Output of a DFT surrogate for real and hypothetical materials (not calculations)

cubic ZnS(111)A/CdZnTe2(100) [zincblende (110)] heterostructure / ML-r2SCAN+rVV10 with HSE06 band edges / valence band discontinuity ΔE_v (positive if higher in the film) -1.18 eV
MgF2(100)/Ge2Sb2Te5(0001) heterostructure / ML-r2SCAN+rVV10 with HSE06 band edges / valence band discontinuity ΔE_v (positive if higher in the film) -6.64 eV
Ca3AsN(110)/Ar(111) heterostructure / ML-r2SCAN+rVV10 with HSE06 band edges / valence band discontinuity ΔE_v (positive if higher in the film) 7.04 eV
BeO(10-10)/t-HfO2(100) heterostructure, lattice match 2 / ML-r2SCAN+rVV10 with HSE06 band edges / valence band discontinuity ΔE_v (positive if higher in the film) -0.48 eV
R-3m KSmS2(10-14) on Fd-3m MgAl2O4(110) / ML-r2SCAN+rVV10 with HSE06 band edges (remark: 4f levels left out) / valence band discontinuity ΔE_v (positive if higher in the film) 2.18 eV
BaCu2S2(100)/BaSnS3(100) (Pm-3m) heterostructure / ML-r2SCAN+rVV10 with HSE06 band edges / valence band discontinuity ΔE_v (positive if higher in the film) 0.84 eV
monoclinic BiVO4(010)/t-ZrO2(100) heterostructure / ML-r2SCAN+rVV10 with HSE06 band edges / valence band discontinuity ΔE_v (positive if higher in the film) 0.38 eV
C2/c ZnSiO3(010) on P63/mmc BaAgP(10-10) / ML-r2SCAN+rVV10 with HSE06 band edges / valence band discontinuity ΔE_v (positive if higher in the film) -4.20 eV
Pb2ZrTiO6(110) [perovskite (100)]/SiC(100) (F-43m) heterostructure / ML-r2SCAN+rVV10 with HSE06 band edges / valence band discontinuity ΔE_v (positive if higher in the film) -1.40 eV
Fm-3m NaCl(110) on Pn-3m SiC2N4(110) / ML-r2SCAN+rVV10 with HSE06 band edges / valence band discontinuity ΔE_v (positive if higher in the film) -0.81 eV
LaCuO2(01-12)/InGaAs2(001) [zincblende (100)] heterostructure / ML-r2SCAN+rVV10 with HSE06 band edges / valence band discontinuity ΔE_v (positive if higher in the film) -1.95 eV
F-43m ZnSe(110) on Cmc21 K2Se3(010) / ML-r2SCAN+rVV10 with HSE06 band edges / valence band discontinuity ΔE_v (positive if higher in the film) -0.36 eV
SiC2N4(110)/Sr3SiO5(110) heterostructure / ML-r2SCAN+rVV10 with HSE06 band edges / valence band discontinuity ΔE_v (positive if higher in the film) -1.38 eV
ZnFe2O4(100)/K3OI(100) heterostructure / ML-r2SCAN+rVV10 with HSE06 band edges / valence band discontinuity ΔE_v (positive if higher in the film) -0.79 eV
Na2O(111)/rhombohedral Al2O3(01-12) heterostructure, lattice match 2 / ML-r2SCAN+rVV10 with HSE06 band edges / valence band discontinuity ΔE_v (positive if higher in the film) 1.41 eV
La2Si2O7(011)/ZnGeN2(010) heterostructure / ML-r2SCAN+rVV10 with HSE06 band edges / valence band discontinuity ΔE_v (positive if higher in the film) -1.26 eV
OsP2(010)/Ga2Te5(101) heterostructure / ML-r2SCAN+rVV10 with HSE06 band edges / valence band discontinuity ΔE_v (positive if higher in the film) -0.47 eV
Sb2S3(100)/SnO2(100) heterostructure / ML-r2SCAN+rVV10 with HSE06 band edges / valence band discontinuity ΔE_v (positive if higher in the film) 2.47 eV
F-43m BeTe(110) on P21/c La2Si2O7(001) / ML-r2SCAN+rVV10 with HSE06 band edges / valence band discontinuity ΔE_v (positive if higher in the film) 3.46 eV
ZnO(11-20)/SbO2(100) (C2/c) heterostructure / ML-r2SCAN+rVV10 with HSE06 band edges / valence band discontinuity ΔE_v (positive if higher in the film) 0.48 eV
Fd-3m Ge(100) on C2/m Ga2O3(100) / ML-r2SCAN+rVV10 with HSE06 band edges / valence band discontinuity ΔE_v (positive if higher in the film) 3.80 eV
P3121 GaPO4(0001) on P3221 GeO2(10-10), fit 3 / ML-r2SCAN+rVV10 with HSE06 band edges / valence band discontinuity ΔE_v (positive if higher in the film) 0.21 eV
ZnF2(110)/AlInN2(110) [wurtzite (10-10)] heterostructure / ML-r2SCAN+rVV10 with HSE06 band edges / valence band discontinuity ΔE_v (positive if higher in the film) -2.80 eV
Sr2Ge(100)/PtO2(110) heterostructure / ML-r2SCAN+rVV10 with HSE06 band edges / valence band discontinuity ΔE_v (positive if higher in the film) 0.96 eV
CoF2(100)/GaGeTe(0001) heterostructure / ML-r2SCAN+rVV10 with HSE06 band edges / valence band discontinuity ΔE_v (positive if higher in the film) -3.19 eV
R-3m LiCoO2(10-14) on I4/mmm Sr4As2O(001) / ML-r2SCAN+rVV10 with HSE06 band edges / valence band discontinuity ΔE_v (positive if higher in the film) -1.98 eV
Pa-3 RuSe2(100) on F-43m ZnTe(111)B, fit 2 / ML-r2SCAN+rVV10 with HSE06 band edges / valence band discontinuity ΔE_v (positive if higher in the film) -0.39 eV
KTbS2(0001)/La2Hf2O7(110) heterostructure / ML-r2SCAN+rVV10 with HSE06 band edges (remark: 4f levels left out) / valence band discontinuity ΔE_v (positive if higher in the film) 2.36 eV
Fm-3m KBr(110) on R-3m B(11-20), fit 2 / ML-r2SCAN+rVV10 with HSE06 band edges / valence band discontinuity ΔE_v (positive if higher in the film) -3.68 eV
P2O5(100)/InGaSb2(100) [zincblende (110)] heterostructure / ML-r2SCAN+rVV10 with HSE06 band edges / valence band discontinuity ΔE_v (positive if higher in the film) -6.54 eV
Fm-3m Rb2Se(111) on Fd-3m Si(110) / ML-r2SCAN+rVV10 with HSE06 band edges / valence band discontinuity ΔE_v (positive if higher in the film) -0.09 eV
Fm-3m SrS(100) on Pm-3m CsBr(110) / ML-r2SCAN+rVV10 with HSE06 band edges / valence band discontinuity ΔE_v (positive if higher in the film) 1.41 eV